# Values estimated by a neural network for real and hypothetical materials (not first-principles results)

ML-r²SCAN run on amorphous silicon yttrium lutetium oxide (Si0.49Y0.36Lu0.15O1.745) (remark: a learned potential made the glass) finished: static dielectric constant = 10.3
ML-r²SCAN run on amorphous Si64Mg25Ge11 oxide (remark: a learned potential made the glass) finished: static dielectric constant = 5.55